Surrogate-model predictions for real and hypothetical materials (not calculations).

ML-r2SCAN+rVV10 run on amorphous Si33N62I5 at 2.849 g/cm³ (remark: a learned potential made the glass) finished: formation energy = -0.88 eV/atom
ML-r2SCAN+rVV10 run on Ca2CdP2 (Cm), (010) surface finished: surface energy = 1.07 J/m2
ML-r2SCAN meta-GGA run on tetragonal C1 N1 Nb1 (P4/nmm), neutral nitrogen vacancy (V_N), N-rich limit finished: formation energy = 1.51 eV
ML-r2SCAN with HSE06 band edges run on orthorhombic Ca1 S4 Sc2 (Pnma), vanadium on the calcium site (remark: further charges may be stable) finished: transition level above valence band (0/-1) = 2.12 eV